Values estimated by a neural network for real and hypothetical materials:

ML-r²SCAN+U shifted to the HSE06 gap run on ScMoO3 [Pnma, #62] finished: refractive index in the long-wavelength limit = 2.4
ML-r²SCAN+rVV10 shifted to the HSE06 gap run on C10H12O2La4W [P-1, #2] finished: refractive index in the long-wavelength limit = 2.3
ML-r²SCAN+rVV10 shifted to the HSE06 gap run on C14H14Br2NbO4 [C2/c] finished: refractive index in the long-wavelength limit = 1.8
ML-r²SCAN shifted to the HSE06 gap run on chromia [R-3c, #167] finished: refractive index in the long-wavelength limit = 2.2
ML-r²SCAN+rVV10 shifted to the HSE06 gap run on CsMnTlF8 [Pnma, #62] finished: refractive index in the long-wavelength limit = 1.6
ML-r²SCAN+rVV10 shifted to the HSE06 gap run on Si14H11NO [P21, #4] finished: refractive index in the long-wavelength limit = 2.4
ML-r²SCAN+rVV10 shifted to the HSE06 gap run on SbAsH8 [P21/m, #11] finished: refractive index in the long-wavelength limit = 1.9
ML-r²SCAN+rVV10 shifted to the HSE06 gap run on LiIn2SnBr5 [Cmc21, #36] finished: refractive index in the long-wavelength limit = 2.3
ML-r²SCAN+rVV10 shifted to the HSE06 gap run on Na2NpSnSe4 [P21/c, #14] finished: refractive index in the long-wavelength limit = 3.0
ML-r²SCAN shifted to the HSE06 gap run on SrZnOSe [Pbca, #61] finished: refractive index in the long-wavelength limit = 2.1
ML-r²SCAN shifted to the HSE06 gap run on NbO(AsO4) [P21/c, #14] finished: refractive index in the long-wavelength limit = 1.9
ML-r²SCAN+rVV10 shifted to the HSE06 gap run on CsRbEu2Sb2 [P4mm, #99] finished: refractive index in the long-wavelength limit = 2.4